YAl2Fe3Te2WO18 in P2_1/c | ML-DFT (r2SCAN) | r2SCAN high-frequency relative permittivity: 4.81
Ca10(PO4)6Se in P-3 | ML-DFT (r2SCAN) | high-frequency dielectric constant: 2.99
LiB12F12 in I-42d | ML-DFT (r2SCAN) | high-frequency dielectric constant: 2.42
CsTlHg2Se4 in I222 | ML-DFT (r2SCAN) | r2SCAN high-frequency relative permittivity: 6.01
Cd8Be3O11 in Cc | ML-DFT (r2SCAN) | r2SCAN high-frequency relative permittivity: 4.83
Sr2InAsS5 in Cmc2_1 | ML-hybrid DFT (HSE06) | high-frequency dielectric constant: 6.65
Cs4EuAgP6O20 in P-1 | ML-DFT (r2SCAN) | high-frequency dielectric constant: 2.87
AlGaSeF4 in I-4m2 | ML-DFT (r2SCAN) | r2SCAN high-frequency relative permittivity: 3.15